Estimated by a model fitted to DFT

formula & space group & case & method & migration barrier [eV] \\
\hline
ZrO2 & P21/c & Mo migration by the interstitial mechanism, monoclinic, charge +1 & ML-predicted r2SCAN meta-GGA & 2.67 \\
zinc-blende BAs & F4̄3m & interstitial Mn (Mnᵢ) diffusion, q=+2 & ML-r2SCAN meta-GGA & 1.87 \\
4H-SiC & P6₃mc & diffusion of the W_{Si}-Va_{Si} complex, q=+2 & ML-estimated r2SCAN meta-GGA & 5.26 \\
GaN & P63mc & Te migration by the vacancy mechanism, wurtzite, on N's site, paired with a vacancy of N, charge +4 & estimated r2SCAN meta-GGA & 3.32 \\
corundum Al₂O₃ & R3̄c & interstitial Au (Auᵢ) diffusion, q=+2 & ML-HSE06 hybrid DFT & 1.94 \\
cuprite Cu₂O & Pn3̄m & interstitial vanadium diffusion, q=+1 & ML-estimated HSE06 hybrid DFT & 0.89 \\
BeO & P63mc & Fe migration by the vacancy mechanism, wurtzite, on Be's site, paired with a vacancy of Be, charge -4 & estimated r2SCAN meta-GGA & 1.95 \\
hexagonal La₂O₃ & P3̄m1 & diffusion of the Ta_{La}-Va_{La} complex, q=-3 & ML-r2SCAN meta-GGA & 2.16 \\